Estimated by a model fitted to DFT

formula	functional	remark	result
gold(001) bonded to titanium dioxide (001) (anatase structure)	ML-estimated r2SCAN+rVV10	this method failed a lab check: a work of adhesion's change between two substrates	work of interfacial separation per unit area 0.81 J m-2
potassium niobate (010) deposited on indium monosulfide (100)	ML-estimated r2SCAN+rVV10	-	interface separation energy 0.49 J m-2
cobalt monoboride (001) deposited on Hf3Te2(001)	ML-estimated r2SCAN+rVV10	-	interface separation energy 0.98 J m-2
P63/mcm Sc5Ge3(10-10) on P4/nmm AgLaOS(102)	ML-estimated r2SCAN+rVV10	this method failed a lab check: work of separation	interface separation energy 2.5 J m-2